Estimated by a model fitted to DFT

We ran ML-estimated r2SCAN on O(Si) diffusing via V(Si) in charge state +1 in SiC (4H) and found that its migration barrier is 7.04 eV.
When vanadium migration by the interstitial mechanism in HfO2 (space group P21/c) (monoclinic, charge +5) is calculated with ML-predicted r2SCAN meta-GGA, the migration barrier is 2.13 eV.